Learned estimates of DFT results for real and hypothetical materials

Calculations on rhombohedral Co2Si3Te3 (space group R-3) (temperature: 300) with ML-r²SCAN yield a mean κ_lat at 300 K with no phonon–isotope scattering (r2SCAN phonon BTE) of 10.9 W/m·K.
With ML-r2SCAN+rVV10 with HSE06 band edges, we obtain for Au (111) (Fm-3m)/NdCuS2 (011) (P2_1/c) (remark: this method failed a lab check; 4f levels left out) an electron barrier height of 1.11 eV.
With ML-r2SCAN+rVV10, quasi-harmonic to first order, we obtain for rhombohedral Ca5VP4 (space group R-3m) a mean linear thermal expansion coefficient at 300 K from r2SCAN of 13.2 ×10⁻⁶ K⁻¹.
With ML-r2SCAN with HSE06 band edges, we obtain for Au3In/AlP (001) (remark: this method failed a lab check) an electron barrier height of 0.97 eV.